RhSi on ZnO(0001) by ML-r2SCAN with HSE06 band edges (remark: this method failed a lab check) => Schottky barrier Φn -0.5 eV
IrSn on CdSe(0001) by ML-r2SCAN with HSE06 band edges (remark: this method failed a lab check) => Schottky barrier Φn -0.1 eV
GdB6 contact to O-terminated diamond(001) by ML-r2SCAN with HSE06 band edges (remark: this method failed a lab check; 4f levels left out) => Schottky barrier Φn 3.1 eV
TaV2 contact to 4H-SiC(0001) by ML-r2SCAN with HSE06 band edges (remark: this method failed a lab check) => Schottky barrier Φn 1.2 eV
LaZn contact to α-Ga2O3(0001) by ML-r2SCAN with HSE06 band edges (remark: this method failed a lab check) => Schottky barrier Φn 0.0 eV
RhSn on InGaAs2(001) by ML-r2SCAN with HSE06 band edges (remark: this method failed a lab check) => Schottky barrier Φn 0.0 eV
Mg3La on AlGaN2(0001) by ML-r2SCAN with HSE06 band edges (remark: this method failed a lab check) => Schottky barrier Φn 0.9 eV
LaRh3 contact to CdSe(10-10) by ML-r2SCAN with HSE06 band edges (remark: this method failed a lab check) => Schottky barrier Φn -0.4 eV